Surrogate-model predictions

With ML-r2SCAN+rVV10, we obtain for trigonal ZrTe<sub>2</sub>(0001)/monoclinic TaAs<sub>2</sub>(20-1) a work of separation of 0.44 J/m².
Calculations on tetragonal CdSnAs<sub>2</sub>(100)/orthorhombic BaCeO<sub>3</sub>(010) with ML-r2SCAN+rVV10 yield a work of separation of 0.61 J/m².
Calculations on tetragonal V<sub>5</sub>Si<sub>3</sub>(100)/cubic HoTe(100) with ML-r2SCAN+rVV10 yield a work of separation of 2.16 J/m².
With ML-r2SCAN+rVV10, we obtain for tetragonal CuGaSe<sub>2</sub>(101)/cubic CsCl(110) a work of separation of 0.32 J/m².
With ML-r2SCAN+rVV10, we obtain for hexagonal ScTe(10-11)/rhombohedral MoB<sub>2</sub>(10-14) a work of separation of 2.29 J/m².
Calculations on cubic TiRe(110)/tetragonal Ti<sub>5</sub>Te<sub>4</sub>(110) with ML-r2SCAN+rVV10 yield a work of separation of 2.49 J/m².
Calculations on hexagonal Re(0001)/tetragonal Ta<sub>5</sub>Si<sub>3</sub>(101) with ML-r2SCAN+rVV10 yield a work of separation of 5.18 J/m².
Calculations on orthorhombic ZrO<sub>2</sub>(100)/monoclinic LiTa<sub>3</sub>O<sub>8</sub>(110) with ML-r2SCAN+rVV10 yield a work of separation of 1.03 J/m².